Values estimated by a neural network for possibly hypothetical materials (not calculations)

Calculations on KCl(100) on a Ba3As2O8(01-12) substrate, lattice match 2 with ML-r2SCAN+rVV10 with HSE06 band edges yield a valence offset (film less substrate) of -0.08 eV. With ML-HSE06, we obtain for TlNa6F8 (Fm-3m, cubic) an estimated band gap of 1.60 eV. With ML-r2SCAN, we obtain for Ba3SeO6 (R-3, rhombohedral) (temperature: 300) a mean lattice thermal conductivity with one isotope of each element at 300 K by the Boltzmann equation in r2SCAN of 1.51 W/(m K). With ML-r2SCAN, we obtain for the (01-2) surface of Co3Cr4(PO4)6 (P-1) (from the bulk band edges) an ionization energy of 6.82 eV. With ML-r2SCAN, we obtain for AuK3Rb2As2 (P-4m2, tetragonal) (temperature: 300) a mean lattice thermal conductivity with one isotope of each element at 300 K by the Boltzmann equation in r2SCAN of 0.53 W/(m K). With ML-r2SCAN+rVV10 with HSE06 band edges, we obtain for monolayer SnSe2 on VN(100) (remark: this method failed a lab check) an electron barrier of 0.04 eV. Calculations on Pa2CeP2 (001) (I4/mmm, tetragonal) with ML-r2SCAN yield an adsorption energy of O by r2SCAN of -2.54 eV. Calculations on Sb(0001) on BaO-ended BaZrO3(001) (cubic perovskite structure) with ML-r2SCAN+rVV10 (remark: this method failed a lab check) yield a work of separation of 0.31 J/m². Calculations on a neutral Pd monovacancy (V_Pd) in InPd2Ca (Pna21, orthorhombic) (Pd-rich growth conditions) with ML-r2SCAN yield a formation energy of 1.00 eV. With ML-r2SCAN, we obtain for LaRh3O6 (101) (Pnma, orthorhombic) a surface energy of 1.57 J/m². Calculations on HgLi2SiO4 (Pnma, orthorhombic) (temperature: 300 K) with ML-r2SCAN yield an isotopically pure lattice thermal conductivity of 3.4 W/(m K). With ML-r2SCAN+rVV10 with HSE06 band edges, we obtain for a substitutional In impurity at the Cd site (In_Cd) in ordered Mg0.25Cd0.5Zn0.25Se (I-4, tetragonal) (Δμ at the growth limit of lowest defect ΔHf) (remark: further charges may be stable) a formation energy with Fermi level in mid gap of -0.30 eV. Calculations on a film of Cu(111) on TiO2(101) (rutile type) with ML-r2SCAN+rVV10 (remark: this method failed a lab check) yield a work of separation of 1.00 J/m². With ML-r2SCAN+rVV10, we obtain for Co5La12Sb (105) (Immm, orthorhombic) a work function of 2.85 eV. Calculations on AuPd8GaScBa (R3m, rhombohedral) with ML-r2SCAN yield a shear modulus of 37.3 GPa. With ML-r2SCAN, we obtain for CaRu2Sc (110) (Fm-3m, cubic) a work function of 3.29 eV.